{"compound": "RbS", "space_group": "Pbca", "method": "ML-r²SCAN+rVV10", "electron band mass [mₑ]": 0.8}
{"compound": "Li5ZnO2(OH)2", "space_group": "#62", "method": "ML-r²SCAN", "electron band mass [mₑ]": 0.8}